Estimated by a model fitted to DFT

| Crystal | Space group | Case | Theory | Result |
|---|---|---|---|---|
| monoclinic HfO2 | - | Ag_Hf-Be_i complex | estimated HSE06 | neutral-state association energy 7.9 eV |
| 4H-SiC | - | Cl on C's site next to Ti on Si's site | ML-estimated HSE06 | reaction energy gain for Cl_C(+2) + Ti_Si(0) → Cl_C–Ti_Si(+2) 1.46 eV |
| wurtzite GaN | P63mc | nearest-neighbour pair of F at an interstitial site and a single N interstitial | ML-HSE06 | binding energy (positive if they attract) (between neutral defects) 2.4 eV |
| α-Al2O3 | - | Ti_Al-F_i complex | ML-predicted HSE06 | pair binding energy at total charge -1 0.46 eV |
| zinc-blende ZnS | - | nearest-neighbor pair of interstitial K and Nb replacing a Zn atom | estimated HSE06 | binding energy (attraction positive) for Nb_Zn(+1) + K_i(+1) → Nb_Zn–K_i(+2) -0.24 eV |
| α-quartz SiO2 | P3221 | Fe_Si-V_Si complex | ML-predicted HSE06 | binding energy for Fe_Si(-1) + v_Si(0) → Fe_Si–v_Si(-1) 1.54 eV |
| InGaZnO4 | P2/m | complex of Mg at a Ga site and interstitial K, an ordered alloy | ML-estimated HSE06 | binding energy (positive if they attract) (between neutral defects) 3.12 eV |
| bixbyite In2O3 | Ia-3 | vacancy of O next to interstitial C | estimated HSE06 | binding energy evaluated at the host's own trapped hole's level -2.34 eV |